# ML estimates for materials that may not exist (not first-principles results)

When the Zr3Cu4Si2/CdSe(0001) contact is calculated with ML-r2SCAN with HSE06 band edges (remark: this method failed a lab check), the electron barrier height is -0.48 eV. When the La/c-BN(001) contact is calculated with ML-r2SCAN with HSE06 band edges (remark: this method failed a lab check), the electron barrier height is 3.59 eV. We ran ML-r2SCAN with HSE06 band edges on the YB12/InP(100) contact (remark: this method failed a lab check) and found that its electron barrier height is 0.17 eV. We ran ML-r2SCAN with HSE06 band edges on the Nb2Se/CdS(000-1) contact (remark: this method failed a lab check) and found that its electron barrier height is 0.35 eV. When the HfPt3/ZnO(000-1) contact is calculated with ML-r2SCAN with HSE06 band edges (remark: this method failed a lab check), the electron barrier height is 0.55 eV. When the TiIr/In2AsP(001) contact is calculated with ML-r2SCAN with HSE06 band edges (remark: this method failed a lab check), the electron barrier height is -0.12 eV. We ran ML-r2SCAN with HSE06 band edges on the LaZn/diamond(111) contact (remark: this method failed a lab check) and found that its electron barrier height is 4.15 eV. We ran ML-r2SCAN with HSE06 band edges on the Ti2Ga3/O-terminated diamond(110) contact (remark: this method failed a lab check) and found that its electron barrier height is 3.22 eV. We ran ML-r2SCAN with HSE06 band edges on MoN on β-Ga2O3(001) (remark: this method failed a lab check) and found that its electron barrier height is 0.36 eV. When RhGe on 3C-SiC(001) is calculated with ML-r2SCAN with HSE06 band edges (remark: this method failed a lab check), the electron barrier height is 0.70 eV. When V2AlC on Ge(110) is calculated with ML-r2SCAN with HSE06 band edges (remark: this method failed a lab check), the electron barrier height is 0.44 eV. We ran ML-r2SCAN with HSE06 band edges on the Zr2Ag/AlGaN2(0001) contact (remark: this method failed a lab check) and found that its electron barrier height is 1.49 eV. When the ScZn/Si(100) contact, with P segregation is calculated with ML-r2SCAN with HSE06 band edges (remark: this method failed a lab check), the electron barrier height is 0.15 eV. We ran ML-r2SCAN with HSE06 band edges on the Ta5B6/AlN(000-1) contact (remark: this method failed a lab check) and found that its electron barrier height is 2.20 eV. We ran ML-r2SCAN with HSE06 band edges on the ZrNi2Si2/ZnO(0001) contact (remark: this method failed a lab check) and found that its electron barrier height is -0.96 eV. We ran ML-r2SCAN with HSE06 band edges on Sc5Si3 on GaAs(001) (remark: this method failed a lab check) and found that its electron barrier height is 0.40 eV. When the Nb3Ga/SiGe(100) contact is calculated with ML-r2SCAN with HSE06 band edges (remark: this method failed a lab check), the electron barrier height is 0.51 eV. We ran ML-r2SCAN with HSE06 band edges on the Cr/Si(100) contact (remark: this method failed a lab check) and found that its electron barrier height is 0.54 eV. When Pt5Ga3 on 3C-SiC(110) is calculated with ML-r2SCAN with HSE06 band edges (remark: this method failed a lab check), the electron barrier height is 0.67 eV. We ran ML-r2SCAN with HSE06 band edges on the Ti3SiC2/F-terminated diamond(111) contact (remark: this method failed a lab check) and found that its electron barrier height is 1.07 eV. When the Ti5Sn3/AlGaAs2(001) contact is calculated with ML-r2SCAN with HSE06 band edges (remark: this method failed a lab check), the electron barrier height is 0.86 eV. When the ScAg/O-terminated diamond(100) contact is calculated with ML-r2SCAN with HSE06 band edges (remark: this method failed a lab check), the electron barrier height is 3.52 eV. When the NbCo2Ga/CdS(000-1) contact is calculated with ML-r2SCAN with HSE06 band edges (remark: this method failed a lab check), the electron barrier height is 0.38 eV. We ran ML-r2SCAN with HSE06 band edges on the PtPb4/AlGaN2(0001) contact (remark: this method failed a lab check) and found that its electron barrier height is 1.54 eV. When the Nb3Rh/GaN(10-10) contact is calculated with ML-r2SCAN with HSE06 band edges (remark: this method failed a lab check), the electron barrier height is 0.81 eV. When the Lu5Si3/Si(100) contact, with S segregation is calculated with ML-r2SCAN with HSE06 band edges (remark: this method failed a lab check), the electron barrier height is 0.18 eV. We ran ML-r2SCAN with HSE06 band edges on the YGa/AlN(10-10) contact (remark: this method failed a lab check) and found that its electron barrier height is 2.43 eV. We ran ML-r2SCAN with HSE06 band edges on ScH2 on BeTe(001) (remark: this method failed a lab check) and found that its electron barrier height is 1.24 eV. When TaRu on Si(110), with segregated N is calculated with ML-r2SCAN with HSE06 band edges (remark: this method failed a lab check), the electron barrier height is 0.57 eV. When the Mo3S4/4H-SiC(000-1) contact is calculated with ML-r2SCAN with HSE06 band edges (remark: this method failed a lab check), the electron barrier height is 1.64 eV. When the Au2Bi/SiGe(110) contact is calculated with ML-r2SCAN with HSE06 band edges (remark: this method failed a lab check), the electron barrier height is 0.86 eV. We ran ML-r2SCAN with HSE06 band edges on the VPt2/c-BN(001) contact (remark: this method failed a lab check) and found that its electron barrier height is 3.40 eV.